{"formula": "ordered Mg₀.₅Zn₀.₅Te(010) surface", "sg": "Pmc2₁", "case": "from the bulk band edges", "xc": "ML-r²SCAN+rVV10", "ionization potential [eV]": 5.78}
{"formula": "Li₃Ag₂MoSF₉", "sg": "P1̄", "xc": "ML-DFT (r2SCAN)", "bulk modulus [GPa]": 32.9}
{"formula": "NbRh on InGaP2(110)", "xc": "ML-DFT (r2SCAN)", "interface energy [J/m²]": 0.15}
{"formula": "amorphous Si55Co34Sr11 oxide", "xc": "ML-r²SCAN+rVV10", "remark": "a learned potential made the glass", "Young's modulus [GPa]": 64}